Surrogate-model predictions

crystal & theory & remark & ideal work of separation [J m-2] \\
\hline
Cmmm Ta$_{5}$B$_{6}$(010)/Fd-3m Ag$_{2}$MoO$_{4}$(110) stack & surrogate r²SCAN+rVV10 & this method failed a lab check: work of separation & 2.4 \\
C2/m Sc$_{2}$Si$_{2}$O$_{7}$(010)/P-3m1 HfS$_{2}$(0001) stack & surrogate r²SCAN+rVV10 & - & 0.4 \\
interface between Tl(0001) and YSi(111) & surrogate r²SCAN+rVV10 & this method has passed no lab check, and failed one on pairs that react & 1.1 \\
Pm-3m MgPd(111) on Pm-3m PdCu3(111) & surrogate r²SCAN+rVV10 & - & 2.9 \\
Cmcm SrSn(111)/Immm Ti$_{3}$B$_{4}$(001) stack & surrogate r²SCAN+rVV10 & - & 1.7 \\
P6/mmm BaAg$_{5}$(0001)/P-3m1 ZrS$_{2}$(0001) stack & surrogate r²SCAN+rVV10 & this method failed a lab check: work of separation & 1 \\
Pm-3m TiTc(111)/Cmcm ScGe$_{2}$(010) stack & surrogate r²SCAN+rVV10 & - & 4.3 \\
Fd-3m PrMg$_{2}$(111)/P6$_{3}$mc AlN(0001)A stack & surrogate r²SCAN+rVV10 & this method failed a lab check: work of separation & 3.2 \\
P4/mmm Sr$_{2}$Nb$_{5}$O$_{9}$(001)/P6$_{3}$/mcm Y$_{5}$Si$_{3}$(10-10) stack & surrogate r²SCAN+rVV10 & - & 2.2 \\
P4$_{2}$/mnm RuO$_{2}$(110)/Pm-3m TmIn$_{3}$(110) stack & surrogate r²SCAN+rVV10 & - & 3.2 \\
Pbam Ru5Si3(100) on Pnnm CaCl2(010) & surrogate r²SCAN+rVV10 & this method failed a lab check: work of separation & 0.8 \\
F-43m InAs(110)/P-3m1 MgAl$_{2}$C$_{2}$(0001) stack & surrogate r²SCAN+rVV10 & - & 0.8 \\
Cmcm CrB(010) on C2/c CaGa4O7(100) & surrogate r²SCAN+rVV10 & this method failed a lab check: work of separation & 2.6 \\
I4/mmm TiGa$_{3}$(001)/Cmc2$_{1}$ Y$_{3}$GaO$_{6}$(110) stack & surrogate r²SCAN+rVV10 & this method failed a lab check: work of separation & 1.1 \\
Cmcm HfGe2(010) on Fdd2 PtF4(010) & surrogate r²SCAN+rVV10 & this method failed a lab check: work of separation & 5 \\
Na2O(110) (Fm-3m)/Cu2ZnGeS4(001) (I-42m) junction & surrogate r²SCAN+rVV10 & - & 0.9 \\
Pm-3m PrCd(111) on Im-3m K(110) & surrogate r²SCAN+rVV10 & - & 0.7 \\
Im-3m Mo(100) on Fd-3m Ge(110) & surrogate r²SCAN+rVV10 & this method failed a lab check: work of separation & 3.7 \\
Amm2 BaTiO$_{3}$(100)/Pm-3m CsCl(100) stack & surrogate r²SCAN+rVV10 & - & 0.6 \\
Fm-3m Pb(110)/Fm-3m CaSe(100) stack & surrogate r²SCAN+rVV10 & this method failed a lab check: work of separation & 0.4 \\
P6$_{3}$/mmc Co(0001)/Pm-3m RuAl(110) stack & surrogate r²SCAN+rVV10 & - & 4.1 \\
P-6m2 TaN(10-10)/P6$_{3}$/mmc RhTe(10-10) stack & surrogate r²SCAN+rVV10 & - & 0.5 \\
Imm2 Cu$_{2}$GeTe$_{3}$(101)/Fd-3m LiGa(111) stack & surrogate r²SCAN+rVV10 & - & 1.4 \\
Pm-3m CuAu3(111) on Cmcm MgTi2O5(001) & surrogate r²SCAN+rVV10 & this method failed a lab check: work of separation & 0.8 \\
Pm-3n Nb$_{3}$Pt(110)/F-43m NbFeSb(110) stack & surrogate r²SCAN+rVV10 & this method failed a lab check: work of separation & 3.7 \\
P6$_{3}$/mmc AuSn(0001)/P4/nmm BiOF(001) stack & surrogate r²SCAN+rVV10 & this method failed a lab check: work of separation & 0.3 \\
P-4m2 AlInP$_{2}$(100) [zincblende (110)]/P4/nmm PbBrF(001) stack & surrogate r²SCAN+rVV10 & - & 0.2 \\
F-43m BP(110) on Fm-3m CeO2(110) & surrogate r²SCAN+rVV10 & - & 1.1 \\
R-3m Ti$_{5}$Al$_{2}$C$_{3}$(0001)/P6$_{3}$/mmc Ti(0001) stack & surrogate r²SCAN+rVV10 & - & 4.6 \\
P4/mmm Ba$_{2}$Nb$_{5}$O$_{9}$(001)/I4/mmm MoSi$_{2}$(101) stack & surrogate r²SCAN+rVV10 & - & 1.6 \\
Pnma Ru$_{4}$Si$_{3}$(010)/Cmcm Ca$_{3}$VN$_{3}$(010) stack & surrogate r²SCAN+rVV10 & this method failed a lab check: work of separation & 1.3 \\
P6$_{3}$/m Nb$_{3}$Se$_{4}$(10-10)/Fd-3m Ge(110) stack & surrogate r²SCAN+rVV10 & this method failed a lab check: work of separation & 1.4 \\